RbKPdO2 (space group Imm2, orthorhombic) by ML-r2SCAN+rVV10 shifted to the HSE06 gap => E_onset (direct absorption, α = 1/μm) 3.68 eV
Cs3AlS3 (space group C2/m, monoclinic) by ML-r2SCAN+rVV10 shifted to the HSE06 gap => E_onset (direct absorption, α = 1/μm) 4.20 eV
YAgO2 (space group R-3m, rhombohedral) by ML-r2SCAN shifted to the HSE06 gap => E_onset (direct absorption, α = 1/μm) 4.37 eV
ZnSnBi12Te20 (space group R-3m, rhombohedral) by ML-r2SCAN+rVV10 shifted to the HSE06 gap => E_onset (direct absorption, α = 1/μm) 1.02 eV
mercury(II) metavanadate (space group Amm2, orthorhombic) by ML-r2SCAN shifted to the HSE06 gap => E_onset (direct absorption, α = 1/μm) 3.54 eV
Na2AgSbS3 (space group P21/c, monoclinic) by ML-r2SCAN shifted to the HSE06 gap => E_onset (direct absorption, α = 1/μm) 2.64 eV
NpH2F2 (space group R-3m, rhombohedral) by ML-r2SCAN+rVV10 shifted to the HSE06 gap => E_onset (direct absorption, α = 1/μm) 2.70 eV
Ac2ZrP2N6 (space group R-3m, rhombohedral) by ML-r2SCAN shifted to the HSE06 gap => E_onset (direct absorption, α = 1/μm) 3.43 eV
NaScSn2Cl8 (space group Cm) by ML-r2SCAN+rVV10 shifted to the HSE06 gap => E_onset (direct absorption, α = 1/μm) 3.95 eV
Li4CrTi3Se8 (space group Cm, monoclinic) by ML-r2SCAN shifted to the HSE06 gap => E_onset (direct absorption, α = 1/μm) 1.18 eV
Li2PuO4 (space group P21, monoclinic) by ML-r2SCAN shifted to the HSE06 gap => E_onset (direct absorption, α = 1/μm) 2.56 eV
CsInF2Cl6 (space group P-1) by ML-r2SCAN+rVV10 shifted to the HSE06 gap => E_onset (direct absorption, α = 1/μm) 4.43 eV
BaLi2SiF8 (space group P2/m, monoclinic) by ML-r2SCAN shifted to the HSE06 gap => E_onset (direct absorption, α = 1/μm) 9.70 eV
MnZn2F8 (space group I-42m, tetragonal) by ML-r2SCAN+U shifted to the HSE06 gap => E_onset (direct absorption, α = 1/μm) 3.74 eV
Ga16SiGe3Sb8Te4 (space group P-1, triclinic) by ML-r2SCAN+rVV10 shifted to the HSE06 gap => E_onset (direct absorption, α = 1/μm) 1.14 eV
AgGaTeSe (space group Cc, monoclinic) by ML-r2SCAN+rVV10 shifted to the HSE06 gap => E_onset (direct absorption, α = 1/μm) 1.44 eV